Surrogate-model predictions

| Compound | Case | Method | Remark | Transition level below conduction band (+2/0) [eV] |
|---|---|---|---|---|
| monoclinic HfO2 | complex of P occupying one O site and interstitial H at nearest-neighbour separation | ML-HSE06 | shallow levels aren't counted | 3.41 |